intermetallic La2MgPd4In3 (P-4m2, No. 115) by ML-r²SCAN → permittivity at 633 nm (ε1) -6.6
intermetallic WPd4Rh4 (Cm, No. 8) by ML-r²SCAN → permittivity at 633 nm (ε1) -16.9
intermetallic SrAg3Cu (C2/m, No. 12) by ML-r²SCAN → permittivity at 633 nm (ε1) -11.1
InNi3 (P4/nmm) by ML-r²SCAN → permittivity at 633 nm (ε1) -9.7
intermetallic PrPdRh (P-62m, No. 189) by ML-r²SCAN → permittivity at 633 nm (ε1) 3.1
HfSc3Bi2As2 (hafnium scandium bismuth arsenide) (P3m1, No. 156) by ML-r²SCAN → permittivity at 633 nm (ε1) 8.3
TiCrGa2Rh (Pm-3) by ML-r²SCAN → permittivity at 633 nm (ε1) 6.9
intermetallic LaZrGa3 (P63/mmc, No. 194) by ML-r²SCAN → permittivity at 633 nm (ε1) 6.5
ScHf5Ga4 (C2/m) by ML-r²SCAN → permittivity at 633 nm (ε1) 0.6
AlGa42Ir7Pd4 (Amm2) by ML-r²SCAN → permittivity at 633 nm (ε1) 4.1
intermetallic LiNbFeAl (F-43m, No. 216) by ML-r²SCAN → permittivity at 633 nm (ε1) 10.9
intermetallic Ti5SnAl4 (P4/mmm, No. 123) by ML-r²SCAN → permittivity at 633 nm (ε1) 1.3
YCo2Ge2 (yttrium cobalt germanide) (Pmmm, No. 47) by ML-r²SCAN → permittivity at 633 nm (ε1) 2.0
Ti4MoSn2Al (I4/mcm) by ML-r²SCAN → permittivity at 633 nm (ε1) 4.4
intermetallic Ag3Zn (Cmce, No. 64) by ML-r²SCAN → permittivity at 633 nm (ε1) -21.2
La3Fe4Ag4Au2 (P4/mmm) by ML-r²SCAN → permittivity at 633 nm (ε1) -5.4
Sc2SbAl (P4/mmm, No. 123) by ML-r²SCAN → permittivity at 633 nm (ε1) 2.3
intermetallic Ca3Cu6Sn5 (Immm, No. 71) by ML-r²SCAN → permittivity at 633 nm (ε1) -2.4
La2Ti15Al2 (R-3m) by ML-r²SCAN → permittivity at 633 nm (ε1) -3.7
La6Ta2V4Sn6C3 (P21/m) by ML-r²SCAN → permittivity at 633 nm (ε1) 5.8
intermetallic SrRhPd3 (C2/m, No. 12) by ML-r²SCAN → permittivity at 633 nm (ε1) -6.9
Sr2NbCuGe4 (Amm2) by ML-r²SCAN → permittivity at 633 nm (ε1) 4.7
intermetallic La3Mg4Ir4 (Immm, No. 71) by ML-r²SCAN → permittivity at 633 nm (ε1) -0.7
B19 CuNiTi2 (Pmm2, No. 25) by ML-r²SCAN → permittivity at 633 nm (ε1) 1.9